Values estimated by a neural network for real and hypothetical materials (not simulated directly)

Ti3Si on an amorphous alumina substrate / ML-DFT (r2SCAN) (remark: a learned potential made the glass) / unrelaxed work of separation 2.84 J/m²
BaY on an amorphous zirconia substrate, with 2 interfacial O atoms per nm² / ML-DFT (r2SCAN) (remark: a learned potential made the glass) / unrelaxed work of separation 3.73 J/m²